Estimated by a model fitted to DFT

[ML-predicted r2SCAN+rVV10] Pm-3m YPd3(110) grown on Fm-3m Pt(100): work of separation = 3.93 J/m²
[ML-predicted r2SCAN+rVV10] R-3m SrCN2(01-12) grown on P4mm BaTiO3(110): work of separation = 1.32 J/m²
[ML-predicted r2SCAN+rVV10] Pnma YF3(010) grown on R-3c NdAlO3(10-14): work of separation = 1.28 J/m²
[ML-predicted r2SCAN+rVV10] P6_3/mmc WB2(0001) grown on Pn-3m Cu2O(111) (remark: this method failed a lab check: work of separation): work of separation = 3.76 J/m²
[ML-predicted r2SCAN+rVV10] Fd-3m MgCu2(111) grown on P4/mmm CoPt(001): work of separation = 3.53 J/m²
[ML-predicted r2SCAN+rVV10] Pmc2_1 AlGaN2(010) [wurtzite (10-10)] grown on P4_2/mnm MgH2(110): work of separation = 1.65 J/m²
[ML-predicted r2SCAN+rVV10] Im-3m Nb(110) grown on Pn-3m SiC2N4(110) (remark: this method failed a lab check: work of separation): work of separation = 1.18 J/m²
[ML-predicted r2SCAN+rVV10] I4/mmm TaNi2(001) grown on Pm-3m ScAl3(110): work of separation = 3.9 J/m²
[ML-predicted r2SCAN+rVV10] Pbam Ti9Se2(010) grown on P2_1/c LaVO4(001) (remark: this method failed a lab check: work of separation): work of separation = 2.05 J/m²
[ML-predicted r2SCAN+rVV10] Pm-3m VIr3(100) on Fm-3m ThN(100): work of separation = 3.76 J/m²
[ML-predicted r2SCAN+rVV10] P4_2/nmc ZrO2(001) grown on R3c BaB2O4(11-20): work of separation = 1.18 J/m²
[ML-predicted r2SCAN+rVV10] I4_1/a BaWO4(112) grown on P6_3/mmc MnTe(0001): work of separation = 0.63 J/m²
[ML-predicted r2SCAN+rVV10] Pm-3m ThRh3(110) on Pm-3m HoHg(110): work of separation = 3.66 J/m²
[ML-predicted r2SCAN+rVV10] Pt(111) on GaN(10−10) (wurtzite structure) (remark: this method failed its lab check): work of separation = 2.36 J/m²
[ML-predicted r2SCAN+rVV10] Fm-3m Ir(100) on Cmce BaB2Se6(001) (remark: this method failed a lab check: work of separation): work of separation = 1.96 J/m²
[ML-predicted r2SCAN+rVV10] R-3m B6As(10-11) grown on Fm-3m Li2Se(110): work of separation = 1.21 J/m²
[ML-predicted r2SCAN+rVV10] Pm-3m TiRe(100) grown on Pbam Ca2SnO4(010) (remark: this method failed a lab check: work of separation): work of separation = 3.35 J/m²
[ML-predicted r2SCAN+rVV10] Fm-3m Ag(111) grown on P4/mbm Hf3Si2(100): work of separation = 2.42 J/m²
[ML-predicted r2SCAN+rVV10] P-3m1 Pr2O3(01-11) on Fm-3m CeO2(111): work of separation = 1.65 J/m²
[ML-predicted r2SCAN+rVV10] Cmc2_1 Mg2PN3(100) grown on P4_2/mnm FeF2(101): work of separation = 2.09 J/m²
[ML-predicted r2SCAN+rVV10] Ce(111) on a Zr-terminated ZrB2(0001) (aluminium diboride structure) substrate (remark: this method has passed no lab check, and failed one on pairs that react): work of separation = 2.96 J/m²
[ML-predicted r2SCAN+rVV10] P4/nmm ZrSiS(001) grown on Fm-3m Rh(111): work of separation = 2.13 J/m²
[ML-predicted r2SCAN+rVV10] Au(111) on a ZrSiO4(101) (zircon structure) substrate (remark: this method failed a lab check: a work of adhesion's change between two substrates): work of separation = 0.9 J/m²
[ML-predicted r2SCAN+rVV10] I4_1/amd YSi2(001) grown on Pm-3m PbTiO3(100) (remark: this method failed a lab check: work of separation): work of separation = 1.5 J/m²
[ML-predicted r2SCAN+rVV10] P6_3mc CdSe(10-10) grown on R-3m KLaTe2(10-11): work of separation = 0.38 J/m²
[ML-predicted r2SCAN+rVV10] Fm-3m Ag(110) grown on I-42d CuAlSe2(101) (remark: this method failed a lab check: work of separation): work of separation = 0.93 J/m²
[ML-predicted r2SCAN+rVV10] P4/mbm Ta3B2(100) on Pnnm FeAs2(010) (remark: this method failed a lab check: work of separation): work of separation = 2.69 J/m²
[ML-predicted r2SCAN+rVV10] Pnnm CrB4(101) grown on Pnma Cr3C2(001): work of separation = 4.56 J/m²
[ML-predicted r2SCAN+rVV10] Fm-3m Ir(100) grown on Fd-3m LiZn(100): work of separation = 4.17 J/m²
[ML-predicted r2SCAN+rVV10] Fd-3m LaNi2(110) on P-62m TaN(10-10): work of separation = 3.63 J/m²
[ML-predicted r2SCAN+rVV10] I4/mmm Sr2TiO4(001) on P-3m1 La2O2S(01-11): work of separation = 1.02 J/m²
[ML-predicted r2SCAN+rVV10] P6_3/mmc Zr3Al3C5(0001) grown on P2_1/c MoO2(100): work of separation = 2.78 J/m²